A fitted model's guesses for known or invented materials (not first-principles results)

When Mn$_4$NiPt$_5$ (Pmmm) is calculated with ML-r²SCAN, the energy of formation is -0.6 eV per atom.